Machine-learning estimates for possibly hypothetical materials (not simulated directly).

| crystal | symmetry | case | theory | remark | result |
|---|---|---|---|---|---|
| Li6TlGaSn2 | P21/m | - | ML-DFT (r2SCAN) | - | intraband plasma frequency 3.5 eV |
| SiGe with an a-Ga0.7Hf0.3O1.65 overlayer | - | - | ML-r2SCAN with hybrid band edges | a learned potential made the glass; this method failed a lab check | electron injection barrier 0.5 eV |
| (110) orthorhombic Ti3BO surface | Cmcm | - | ML-DFT (r2SCAN) | - | surface energy per unit area 2.4 J/m² |
| triclinic SrMg2AlGa2CuSe8 | P-1 | copper on the magnesium site, in the growth that favours it most | ML-r2SCAN with HSE06 band edges | further charges may be stable | defect formation energy at mid-gap 0.0 eV |
| Rh | Fm-3m | dilute Pt solute | ML-DFT (r2SCAN) | - | heat of solution ΔH_sol from the pure element -0.1 eV |
| BaZrxHf1−xO3 (x = 0.25)/SrxPb1−xHfO3 (x = 0.5) heterojunction grown on PbHfO3(001) | - | - | an ML model of a dielectric-dependent hybrid + spin-orbit coupling | this method failed a lab check | CBO (Sr0.5Pb0.5HfO3 relative to BaZr0.25Hf0.75O3) -0.2 eV |
| amorphous Ta75Nb15Ti10 oxide | - | - | ML-r2SCAN with HSE06's shift | a learned potential made the glass; this method failed a lab check | estimated Tauc optical gap 4.4 eV |
| SrAmO4 | Pbcm | (011) surface | ML-r2SCAN+rVV10 | - | ionization potential 5.3 eV |
| (001) tetragonal ErZnSn2 surface | P4/nmm | - | ML-DFT (r2SCAN) | - | work function Φ 4.4 eV |
| InAs/In0.375Al0.625As0.6875Sb0.3125 on InP(001) | - | - | ML-HSE06 + spin-orbit coupling | this method failed a lab check | VBO (InAs relative to In0.375Al0.625As0.6875Sb0.3125) 0.0 eV |
| NiSi2(111)–ML antimonene interface | - | - | ML-r2SCAN+rVV10 | - | unrelaxed W_sep 0.8 J/m² |
| monoclinic PuTi2O6 | C2/m | - | ML-DFT (r2SCAN) | without LO-TO splitting | highest Γ-point phonon frequency 740 cm⁻¹ |
| Au2TlBi2 | C2/m | (10-1) surface | ML-DFT (r2SCAN) | - | surface energy per unit area 0.4 J/m² |
| ZnTe/GaAs0.1875Sb0.8125 on AlAs0.9375Sb0.0625(001) | - | - | ML-HSE06 + spin-orbit coupling | this method failed a lab check | CBO (GaAs0.1875Sb0.8125 relative to ZnTe) -0.5 eV |
| monoclinic KCuMg3V3O12 | C2/c | - | ML-r2SCAN+U+rVV10 | - | bulk modulus 99 GPa |
| film of Ag(111) on RhSi(001) | - | - | ML-r2SCAN+rVV10 | this method failed a lab check | work of separation 2.1 J/m² |
| YCuS2(100) (Pnma) contacted by Ag2F(10-10) (P-3m1) | - | - | ML-r2SCAN+rVV10 with HSE06 band edges | this method failed a lab check | Schottky barrier Φn 1.9 eV |
| VNi2 contact to GaP(100) | - | - | ML-r2SCAN with HSE06 band edges | this method failed a lab check | Schottky barrier Φn 1.2 eV |
| (130) orthorhombic HfSr surface | Cmcm | - | ML-DFT (PBEsol) | - | work function Φ 2.7 eV |
| hexagonal BiNb7O19 | P-6c2 | niobium self-interstitial, in the growth that favours it most | ML-r2SCAN with HSE06 band edges | further charges may be stable | defect formation energy at mid-gap -1.4 eV |
| Cu3Si | Pnma | (021) surface | ML-DFT (r2SCAN) | - | surface energy per unit area 1.3 J/m² |
| (101) monoclinic LaY2Se4 surface | C2/m | - | ML-r2SCAN+rVV10 | - | work function Φ 3.5 eV |
| Mg4Ta2O9(0001) (P-3c1) contacted by Ta2N(0001) (P-31m) | - | - | ML-r2SCAN+rVV10 with HSE06 band edges | this method failed a lab check | Schottky barrier Φn 1.0 eV |
| Y5RuRh4 | P4/mmm | - | ML-DFT (r2SCAN) | - | intraband plasma frequency 4.2 eV |